Output of a DFT surrogate for possibly hypothetical materials.

Within ML-r2SCAN+U, the neutral vanadium vacancy (Vac_V) in Ba2LaV3O9 (Cmmm, #65) (V-rich conditions) is found to have a defect formation energy of 3.70 eV.
Fr4RbBr5 (I4/m, #87) was studied in ML-r2SCAN+rVV10, where its ΔH_f equals -1.96 eV atom⁻¹.
TiZn3AsN5 (Cm, #8) was studied in ML-r²SCAN, where its high-frequency dielectric constant ε_∞ (r2SCAN) equals 6.53.
a Sr3Au4Sb4(20-1) slab (C2/m, #12) was studied in ML-r2SCAN+rVV10, where its E_surf equals 0.67 J/m^2.
Within ML-r²SCAN, a Li16Nb2ON8(12-32) slab (R-3, #148) is found to have an E_surf of 1.03 J/m^2.
The (10-10) surface of Ag3Au3In (P63/m) was studied in ML-GGA-PBEsol, where its E_surf equals 0.96 J/m^2.
a MgRu(221) slab (Pm-3m, #221) was studied in an ML model of the study of adsorption in HSE06 (starting from r2SCAN's structures), where its ΔE_ads(OH) at the HSE06 level equals -1.19 eV.
Ac2NF2Cl (Ibam) (at 300 K) was studied in ML-r2SCAN+rVV10, where its lattice contribution to thermal conductivity in the isotopically pure limit equals 3.7 W m⁻¹ K⁻¹.